Properties predicted by machine learning for possibly hypothetical materials (not first-principles results):

With ML-r²SCAN, we obtain for CrZrB (space group P4/nmm) a reflectivity (633 nm) of 56.2 %.

With ML-r²SCAN, we obtain for Sr2MgIn6Cu (space group P42/mmc) a reflectivity (633 nm) of 68.6 %.

Calculations on Fe2CuMg3Y3 (space group R3m) with ML-r²SCAN yield a reflectivity (633 nm) of 59.1 %.

Calculations on Ga7ZnNi2 (space group P-4m2) with ML-r²SCAN yield a reflectivity (633 nm) of 62.6 %.

With ML-r²SCAN, we obtain for Ni2Ga4V3Sc6C3 (space group I4/mmm) a reflectivity (633 nm) of 51.7 %.

With ML-r²SCAN, we obtain for Ru2MoMg (space group P4/mmm) a reflectivity (633 nm) of 60.0 %.

Calculations on AuPd9Nb2 (space group P4/mmm) with ML-r²SCAN yield a reflectivity (633 nm) of 64.7 %.

With ML-r²SCAN, we obtain for Mn5Mo (space group F-43m) a reflectivity (633 nm) of 63.1 %.

Calculations on Ga3Cu5Ba2 (space group P-4m2) with ML-r²SCAN yield a reflectivity (633 nm) of 63.8 %.

Calculations on BiCa6Ag6 (space group Pmmm) with ML-r²SCAN yield a reflectivity (633 nm) of 59.9 %.

Calculations on Nb2TaHf (space group P4/mmm) with ML-r²SCAN yield a reflectivity (633 nm) of 63.5 %.

Calculations on Y5CuSe4 (space group C2/m) with ML-r²SCAN yield a reflectivity (633 nm) of 46.1 %.

Calculations on ZnSc2Y6C6 (space group P3m1) with ML-r²SCAN yield a reflectivity (633 nm) of 42.3 %.

Calculations on Ga2FeSrTe4 (space group I-42m) with ML-r2SCAN+rVV10 yield a reflectivity (633 nm) of 31.1 %.

Calculations on ordered Sr0.25Ca0.75Pt2 (space group R3m) with ML-r²SCAN yield a reflectivity (633 nm) of 62.8 %.

With ML-r²SCAN, we obtain for In2CaNa3 (space group Fd-3m) a reflectivity (633 nm) of 65.5 %.